Estimates for ideal, clean interfaces

When hexagonal Ni3N (0001)/L21 Co2FeAl (110) is calculated with ML-predicted r2SCAN+rVV10, the ideal work of separation (W_sep) is 4.37 J m-2.

When rock-salt GdSb (100)/CsCl-type HoHg (110) is calculated with ML-predicted r2SCAN+rVV10, the ideal work of separation (W_sep) is 1.76 J m-2.

We ran ML-predicted r2SCAN+rVV10 on enargite-type Cu3PSe4 (010)/tetragonal PtS (112) and found that its ideal work of separation (W_sep) is 0.87 J m-2.

We ran ML-predicted r2SCAN+rVV10 on hexagonal Ti (0001)/columbite MgNb2O6 (010) (remark: this method failed a lab check: work of separation) and found that its ideal work of separation (W_sep) is 3.18 J m-2.

When Fd-3m LaRh2(110) on P63/m Nb3S4(10-10) is calculated with ML-predicted r2SCAN+rVV10, the ideal work of separation (W_sep) is 2.31 J m-2.

We ran ML-predicted r2SCAN+rVV10 on orthorhombic Ag3Sn (100)/monoclinic Nb6C5 (11-1) and found that its ideal work of separation (W_sep) is 2.68 J m-2.

When P63mc MoN(11-20) on I4/mcm TiSb2(112) is calculated with ML-predicted r2SCAN+rVV10, the ideal work of separation (W_sep) is 2.66 J m-2.

We ran ML-predicted r2SCAN+rVV10 on monoclinic BaBiO3 (001)/trigonal Ge2As2Te5 (0001) and found that its ideal work of separation (W_sep) is 0.32 J m-2.